# A fitted model's guesses for materials that may not exist (not first-principles results)

crystal, symmetry, case, functional, remark, result
SnSiO3, #160, -, ML-r²SCAN+rVV10, -, formation energy from the elements -2.25 eV/atom
1L MoS2 with an a-Nb0.7Ta0.3O2.5 overlayer, -, -, ML-r²SCAN with hybrid band edges, a learned potential made the glass; this method failed a lab check, barrier height for electrons going from the semiconductor to the insulator 0.50 eV
interface of AlAsP (18.75% P) with AlAs grown on InP(001), -, -, ML-HSE06 + SOC, this method failed a lab check, barrier height for holes going from the first layer to the second layer -0.03 eV
Co3Si, Pnma, "neutral Si vacancy, Si-rich", ML-DFT (r2SCAN), -, defect formation enthalpy ΔH_f 2.23 eV
80.2ZrO2–19.8La2O3 glass (mol%), -, -, ML-r²SCAN+rVV10, a learned potential made the glass, mass density (ρ) 5.75 g/cc
LaRbSe4, #125, (001) face, ML-DFT (r2SCAN), -, ionisation energy 1.42 eV
Th7S3, #186, -, ML-DFT (r2SCAN), -, modulus of rigidity (G) 32.6 GPa
Al0.6875Ga0.3125Sb/GaAs0.1875Sb0.8125 on InAs(110), -, -, ML-HSE06 + SOC, this method failed a lab check, barrier height for holes going from the first layer to the second layer -0.21 eV
"film of cubic Sc4C3(110) on hexagonal YSF(10-10), fit 3", -, -, ML-r²SCAN+rVV10 with HSE06 band edges, -, barrier height for holes going from the film to the substrate 2.98 eV
Rb2AgHfOF5, I4mm, -, ML-DFT (r2SCAN), -, m_h 1.66 m_0
LiNCa2, #122, v_{Ca}, ML-DD-RSH-CAM, further charges may be stable, (0/-1) defect level above the top of the valence band 0.66 eV
Al0.72In0.18Y0.1O0.644N0.571 glass, -, -, ML-r²SCAN with HSE06's shift, a learned potential made the glass; this method failed a lab check, predicted optical band gap E_g from the Tauc plot 3.34 eV
Gd2TiO5, P21/c, -, ML-DFT (r2SCAN), -, bulk elastic modulus 114 GPa
copper, #225, dilute Cr impurity, ML-DFT (r2SCAN), -, heat of solution ΔH_sol from the pure element 0.62 eV
Be3K4O5, #15, (310) face, ML-DFT (r2SCAN), -, ionisation energy 2.86 eV
Mg2Si2O6, #5, -, ML-DFT (r2SCAN), -, r2SCAN-calculated ε_inf 2.48
MgMo2O10V2, #8, -, ML-r²SCAN+U, without LO-TO splitting, highest phonon wavenumber at q = 0 (without LO–TO splitting) 897 cm^-1
NaK6RbGe4Si4, #14, -, ML-hybrid DFT (HSE06), -, predicted energy band gap 1.92 eV
H63N24Nb13 glass (density 1.887 g/cm³), -, -, ML-DFT (r2SCAN), a learned potential made the glass, static k value 9.0
As26Ge3Se34Te37 glass, -, -, ML-r²SCAN+rVV10, a learned potential made the glass, energy of formation from the elements 0.04 eV/atom
Te27Sb8Se65 glass, -, -, ML-hybrid DFT (HSE06), a learned potential made the glass, predicted bandgap without tail states 1.48 eV
VCoMg14O16, #47, -, ML-r²SCAN+U, -, bulk elastic modulus 168 GPa
"cubic Sc2O3(100)/cubic Cu(111) stack, fit 2", -, -, ML-r²SCAN+rVV10, this method failed a lab check, ideal work of separation (W_sep) 1.29 J/m²
Tl(0001)/Si-terminated RuSi(111) (caesium chloride type), -, -, ML-r²SCAN+rVV10, this method failed a lab check, separation work 1.47 J/m²